Approximate values from a learned model for known or invented materials (not simulated directly).

With an ML model of the study of adsorption in HSE06 (starting from r2SCAN+rVV10's structures), we obtain for the (100) surface of Pd2Pt3Au (C2/m) an adsorption energy of CO by HSE06 of -1.6 eV. With ML-r2SCAN, we obtain for the Cs2PtAs2 (110) surface (Cmcm) a surface energy of 0.2 J/m2. Calculations on a dilute Ir solute in Rh (Fm-3m) with ML-r2SCAN yield a heat of solution from its element of 0.0 eV. With ML-HSE06, we obtain for SnSeO4 (P21/c) an electronic permittivity of 3.5.